Neural-network predictions for possibly hypothetical materials (not calculations):

ML-r2SCAN predicts that the (0001) surface of Zr6In3C4 in P-6m2 has a surface energy γ of 0.66 J m⁻².

ML-r2SCAN+U gives triclinic Y4CaCr3O12 in No. 2 a heat of formation of -3.27 eV atom⁻¹.

ML-r2SCAN+rVV10 gives non-crystalline aluminum hafnium barium oxide (Hf/(Al+Hf+Ba) = 0.14, Ba/(Al+Hf+Ba) = 0.03) (remark: a learned potential made the glass) a material density of 4.39 g/cc.

ML-r2SCAN gives cubic NbNiRuZn in No. 216 an ω_p of 3.71 eV.

ML-r2SCAN predicts that Y2Nb3Si4 in P21/c has an elastic shear modulus of 103 GPa.

ML-r2SCAN with HSE06 band edges gives Nb2AlC on β-Ga2O3(100) (remark: this method failed a lab check) an n-SBH of 0.15 eV.

ML-r2SCAN gives the (100) face of orthorhombic ZrSn2 in No. 70 a WF of 4.11 eV.

an ML model of a learned potential predicts that non-crystalline Rh–As–Se (28 at.% Rh, 47 at.% As and 25 at.% Se) has a mass density ρ_m of 4.74 g/cc.

ML-r2SCAN gives monoclinic Te2Cl4 in No. 14 a r2SCAN-calculated ε_inf of 5.35.

ML-HSE06 predicts that the (110) face of cubic CaO in No. 225 (from the bulk band edges) has an ionization energy of 5.06 eV.

ML-r2SCAN predicts that Ba6Zn2CdS9 in C2/c has an effective mass (holes) of 2.43 mₑ.

ML-r2SCAN predicts that tetragonal Sr3Zn6PtRh10 in No. 123 has a predicted E_g of 0.00 eV.

ML-r2SCAN gives Sc4GaS3 in I4/mmm a predicted E_g of 0.00 eV.

ML-PBE0 gives orthorhombic CsTcO4 in No. 62 a heat of formation of -1.72 eV atom⁻¹.

ML-HSE06 + spin-orbit coupling gives the junction between In0.3125Al0.5625Ga0.125N and AlxGa1−xN (x = 0.3125) (substrate: ZnO(0001)) (remark: this method failed a lab check) an electron barrier from In0.3125Al0.5625Ga0.125N into Al0.3125Ga0.6875N of 0.57 eV.

ML-r2SCAN+rVV10 gives R-3m PtCoO2(0001) on R-3m La2GeI2(0001) (remark: this method failed a lab check) a W_sep of 1.68 J m⁻².

ML-r2SCAN+rVV10 predicts that the (001) face of tetragonal Ti2Co2GeTe in No. 115 (from the bulk band edges) has an ionization energy of 4.29 eV.

ML-r2SCAN+rVV10 with HSE06 band edges gives ML α-In2Se3 (octahedral In down) in contact with Cu (100) (remark: this method failed a lab check) an n-SBH of -0.44 eV.

ML-HSE06 gives a substitutional N dopant in trigonal Se in No. 152 (remark: further charges may be stable) a (0/1-) CTL above the VBM of 0.63 eV.

ML-DD-RSH-CAM predicts that a Mg substitutional on Al in kappa-Al2O3 (remark: further charges may be stable) has a (0/1-) CTL above the VBM of 2.55 eV.

ML-r2SCAN+rVV10 with HSE06 band edges predicts that Al3Sc (111) in contact with TiO2 (110) (rutile structure) has an n-SBH of 0.29 eV.

ML-r2SCAN gives Ni2Cu4Ga3Si in P-4m2 a bulk modulus B_0 of 152 GPa.

ML-HSE06 + spin-orbit coupling predicts that the junction between MgTe and Zn0.4375Cd0.0625Mg0.5Te (substrate: CdTe(110)) (remark: this method failed a lab check) has an electron barrier from MgTe into Zn0.4375Cd0.0625Mg0.5Te of -0.44 eV.

ML-r2SCAN predicts that a ScPd/InP (001) Schottky contact has an interfacial energy of -0.28 J m⁻².

ML-r2SCAN+rVV10 with HSE06 band edges gives cubic Co2MnGa (110) on a scheelite CaWO4 (112) substrate, coincidence cell 3 (remark: this method failed a lab check) an n-SBH of 1.25 eV.

ML-r2SCAN+U predicts that SrZn2MnF8 in I-4 (remark: without LO-TO splitting) has a maximum zone-center phonon frequency (no LO-TO splitting) of 473 1/cm.

ML-HSE06 with spin-orbit coupling where it matters, over all directions gives monoclinic Al4Fe7Si4Hg2Se12 in No. 14 a CBM effective mass of 1.74 mₑ.

ML-r2SCAN gives trigonal HfZr2CO8 in No. 162 a bulk modulus B_0 of 200 GPa.

ML-HSE06 + spin-orbit coupling gives Al0.1875Ga0.8125As/GaAs0.375P0.625 on GaAs(001) (remark: this method failed a lab check) a hole barrier from Al0.1875Ga0.8125As into GaAs0.375P0.625 of 0.06 eV.

ML-r2SCAN+rVV10 predicts that Pt3Sn(111) on HfC(001) (rock salt structure) (remark: this method failed a lab check) has a W_sep of 2.66 J m⁻².

ML-r2SCAN predicts that rhombohedral MgGa12Si6 in No. 148 has an elastic shear modulus of 24.8 GPa.

an ML model of a dielectric-dependent hybrid + spin-orbit coupling predicts that the junction between BaxSr1−xHfO3 (x = 0.5) and LaAlxY1−xO3 (x = 0.5) (substrate: LaScO3(001)) (remark: this method failed a lab check) has a hole barrier from Ba0.5Sr0.5HfO3 into LaAl0.5Y0.5O3 of -0.47 eV.